Q: What does ML-r2SCAN+rVV10 give for amorphous Hf–Sb–Se–S (5 at.% Hf, 37 at.% Sb, 36 at.% Se and 22 at.% S) (remark: a learned potential made the glass)?
A: The E is 21.4 GPa.

Task: estimate the ML-r2SCAN+rVV10 result for amorphous SiC:H (58 at.% Si, 26 at.% C and 16 at.% H, mass density 2.418 g cm⁻³) (remark: a learned potential made the glass).
Answer: E 150 GPa

Task: estimate the ML-r2SCAN+rVV10 result for amorphous Al61Hf39 oxynitride with 38% N (remark: a learned potential made the glass).
Answer: E 171 GPa

Task: estimate the ML-r²SCAN result for amorphous Fe82B7Si11 (remark: a learned potential made the glass; the modulus is about 15% above a fully relaxed glass's).
Answer: E 155 GPa